Calculated results with some random noise added

According to approximate HSE06, the Ti_Hf–Si_Hf pair in ferroelectric orthorhombic hafnium oxide has a binding energy (positive if they attract) (Si_Hf(-2) + Ti_Hf(-1) → Si_Hf–Ti_Hf(-3)) of -0.37 eV.
According to approximate HSE06, the P_C–N_C pair in 4H-silicon carbide has a binding energy (positive if they attract) (N_C(+1) + P_C(+1) + e⁻ → N_C–P_C(+1)) of -0.22 eV.